Machine-learning estimates for possibly hypothetical materials:

CrRuPt2 (P4/mmm) was studied in ML-DFT-r2SCAN, where its estimated band gap E_g equals 0.00 eV.
Rb3Nb2Cl9(10-10) surface (P63/mmc) (from the bulk band edges) was studied in ML-DFT-HSE06, where its E_vac − E_VBM equals 4.62 eV.
Within an ML model of the study of adsorption in HSE06 (starting from r2SCAN's structures), RhZn15(10-11) surface (P-6m2) is found to have an E_ads of OH (HSE06) of -0.23 eV.
non-crystalline Ti0.76Pb0.24O1.76 was studied in ML-r2SCAN with HSE06's shift (remark: a learned potential made the glass; this method failed a lab check), where its estimated optical band gap (Tauc) equals 3.68 eV.
Within ML-DFT-r2SCAN, Os3P(110) surface (Pnma) is found to have a surface energy γ of 2.14 J/m².
Gallium vacancy diffusion in ThGa2 (P6/mmm) (path: the easiest) was studied in ML-r2SCAN on a learned potential's paths, where its migration energy barrier equals 0.62 eV.
N on O's site in Ga2O3 (R-3c) was studied in ML-DD-RSH-CAM (remark: further charges may be stable), where its donor level (0/+) above E_v equals 2.36 eV.
Within ML-r2SCAN+rVV10 with HSE06 band edges, a Zr (0001) [P63/mmc]/Bi2Te3 (0001) [R-3m] stack (remark: this method failed a lab check) is found to have an n-type Schottky barrier of -0.60 eV.
BaCa(AlO3)F (P21/c) was studied in ML-DFT-r2SCAN, where its static ε_r equals 13.0.
Sc5Zr3N8 (Fmmm) was studied in ML-DFT-r2SCAN, where its shear modulus of elasticity equals 177 GPa.
WSi3/a-SiO2 was studied in ML-DFT-r2SCAN (remark: a learned potential made the glass; this method failed a lab check), where its effective metal work function equals 4.36 eV.
Within ML-r2SCAN+rVV10, SrNb4B2PdO17 (Cm) is found to have a bulk modulus B_0 of 121 GPa.
Within ML-DFT-r2SCAN, Ac2V4SeS7 (P1) is found to have an unscreened plasma frequency of 0.34 eV.
Within ML-r2SCAN+U, Ni5O8(0001) surface (R-3m) is found to have an E_vac − E_VBM of 5.33 eV.
non-crystalline Si0.45B0.24Zr0.18La0.13O1.81 was studied in ML-r2SCAN+rVV10 (remark: a learned potential made the glass), where its E_form equals -3.10 eV/atom.
non-crystalline Al0.58Zr0.26Sc0.16O1.63 was studied in ML-r2SCAN+rVV10 (remark: a learned potential made the glass), where its mass density equals 3.99 g/cm³.